Estimates, from a fitted model

compound | ML-estimated Poisson coefficient
FeLiCl4 | 0.27
SnSe0.85S0.15 | 0.25
Eu0.08Sr3.92As2Se (I-42d) | 0.24
Cu9Au7Mn3Pr2 (P-6) | 0.35
nickel(III) oxide (Ni2O3) | 0.30
V2Ti2Si3N | 0.20
TaSm3O7 | 0.26
MgSb | 0.27
CaCs2O2 | 0.31
Ba0.42Ni4Sb3.2Sn8.8 | 0.28
ScHf2S | 0.27
Hf3Si0.3Ge0.7C2 | 0.22
IrK4O4 | 0.30
Tm6Y23 | 0.25
Nb2AlN | 0.24
AuIn5O6H3 | 0.34
NiSmGe | 0.30
Li0.08Hg0.92 | 0.39
CdCrCuS3 | 0.33
Zr0.04Nb0.96C0.964 | 0.22
TaTi2O (Fm-3m) | 0.30
cesium cadmium triiodide (CsCdI3) | 0.30
ZnPrRbS3 | 0.25
Ta2Hf3Ti2N3 | 0.26
H6O4Sc6Tm | 0.23
In0.3Sb0.7Au3S3 | 0.37
Ti3Si0.19Ge0.81C2 | 0.20
NF10Co5 | 0.33
Zr2CO (P63/mmc) | 0.25
Nd3MnN | 0.28
Cu2Ga0.28Ge0.72Se3 | 0.29
Te0.92Ti0.08Br3.23 | 0.27